ML estimates for possibly hypothetical materials.

Calculations on Cu3Au(111) on LaAlO3(10−14) (rhombohedral perovskite structure) with ML-r2SCAN+rVV10 with HSE06 band edges yield an n-SBH of 1.72 eV. Calculations on Ba2MgSn2F10 (space group Amm2) with ML-r2SCAN (remark: without LO-TO splitting) yield a highest-frequency Γ mode without LO–TO splitting of 493 cm^-1. With ML-r2SCAN, we obtain for LiCaBi (space group F-43m, No. 216) a conduction-band effective mass of 0.49 m_0. Calculations on P-3m1 Ta2C(0001) on P6222 NbGe2(0001) with ML-r2SCAN+rVV10 (remark: this method failed a lab check) yield a work of separation (WoS) of 4.96 J m-2. Calculations on Ti on Al's site in Cu2Al2Se3S (space group C2) (in the growth that favours it most) with ML-r2SCAN with HSE06 band edges (remark: further charges may be stable) yield a defect formation energy with E_F halfway between the VBM and CBM of 0.97 eV. Calculations on the (101) surface of Be6GeO8 (space group P-42m) with ML-r2SCAN yield a surface formation energy of 1.61 J m-2. With ML-r2SCAN, we obtain for a dilute S dopant in gold a heat of solution ΔH_sol from the pure element of 1.44 eV. Calculations on potassium tetrahydrogallate (space group Pnma, No. 62) with ML-HSE06 yield an estimated E_gap of 6.31 eV. With ML-r2SCAN+U, we obtain for ZnP₂S₆ (space group C2/c, No. 15) a heat of formation of -0.37 eV atom⁻¹. With ML-r2SCAN+rVV10 with HSE06 band edges, we obtain for P63/mmc Ti2AlN(0001) on Pbcn CaB2O4(101) (remark: this method failed a lab check) an n-SBH of 1.99 eV. Calculations on interstitial H in Al2Se3 (space group Imm2) with ML-HSE06 (remark: further charges may be stable) yield a donor level (+/0) above E_v of 1.21 eV. With ML-HSE06, we obtain for Ba18BiV11O48 (space group Cm) an electronic contribution to the dielectric constant of 3.35.